Estimated by a model fitted to DFT

ML-estimated hybrid DFT (HSE06) gives the Ag–As complex (Ag_{Si}–As_{N}) in sinoite (Si2N2O) (remark: shallow levels aren't counted) an ε(2-/-) − Ev of 3.4 eV.

ML-estimated hybrid DFT (HSE06) predicts that the Ni–Si complex (Ni_{Si}–Si_{C}) in 4H-SiC (space group P63mc) has a complex binding energy (isolated defects minus complex) for (Ni_{Si}-Si_{C})²⁻ from Ni_{Si}²⁻ + Si_{C}⁰ of 0.47 eV.

ML-estimated hybrid DFT (HSE06) gives P on Si's site next to interstitial vanadium (V, which isn't a vacancy) in α-quartz SiO2 (space group P3221) a complex binding energy (isolated defects minus complex) for (P_{Si}-vanadium_{i})³⁺ from P_{Si}⁺ + vanadium_{i}²⁺ of -1.81 eV.

ML-estimated hybrid DFT (HSE06) predicts that P on O's site next to interstitial C in alpha-Al2O3 (space group R-3c) has a complex binding energy (isolated defects minus complex) for neutral pair from neutral constituents of 2.7 eV.

surrogate hybrid DFT (HSE06) gives the B–Ta complex (B_{N}–Ta_{B}) in h-BN (space group P63/mmc) a complex binding energy (isolated defects minus complex) for neutral pair from neutral constituents of 3.55 eV.

ML-predicted hybrid DFT (HSE06) gives the Lu–vacancy complex (Lu_{Ga}–V_{Ga}) in zinc-blende GaAs (space group F-43m) a complex binding energy (isolated defects minus complex) for neutral pair from neutral constituents of 0.32 eV.

ML-predicted hybrid DFT (HSE06) gives the B–Ta complex (B_{W}–Ta_{W}) in 2H-WSe2 (remark: shallow levels aren't counted) an ε(-/0) − Ev of 0.22 eV.

surrogate hybrid DFT (HSE06) predicts that the O–Na complex (O_{N}–Na_{i}) in β-Si3N4 has a complex binding energy (isolated defects minus complex) for (O_{N}-Na_{i})²⁺ from O_{N}⁺ + Na_{i}⁺ of -0.89 eV.

ML-predicted DFT (r2SCAN) predicts that vacancy-assisted diffusion of substitutional Li on In sites in In2O3 (space group Ia-3) (bixbyite, -5 charge state) has a migration barrier of 1.56 eV.

ML-hybrid DFT (HSE06) predicts that Sn migration by the interstitial mechanism in GaN (space group P63mc) (wurtzite, charge 0) has a migration barrier of 1.37 eV.

ML-predicted hybrid DFT (HSE06) gives the Cd–N complex (Cd_{Ca}–N_{i}) in CaF2 (space group Fm-3m) a complex binding energy (isolated defects minus complex) for (Cd_{Ca}-N_{i})⁺ from Cd_{Ca}⁰ + N_{i}⁺ of 0.49 eV.

ML-estimated hybrid DFT (HSE06) gives the La–P complex (La_{Hf}–P_{O}) in monoclinic HfO2 (remark: shallow levels aren't counted) an ε(2-/0) − Ev of 2.93 eV.

ML-predicted DFT (r2SCAN) predicts that interstitial W (W_{i}) diffusion in Sc2O3 (space group Ia-3) (bixbyite, +6 charge state) has a migration barrier of 2.4 eV.

ML-hybrid DFT (HSE06) gives the Ge–H complex (Ge_{Ga}–H_{i}) in zinc-blende GaSb a complex binding energy (isolated defects minus complex) for Fermi level in the middle of the gap of 0.4 eV.

ML-hybrid DFT (HSE06) gives the Ge–S complex (Ge_{Zr}–S_{O}) in baddeleyite (ZrO2) (remark: shallow levels aren't counted) an ε(0/2+) − Ev of 2 eV.

ML-estimated hybrid DFT (HSE06) gives the C–F complex (C_{O}–F_{O}) in cubic Y2O3 a complex binding energy (isolated defects minus complex) for (C_{O}-F_{O})³⁻ from C_{O}²⁻ + F_{O}⁻ of -0.08 eV.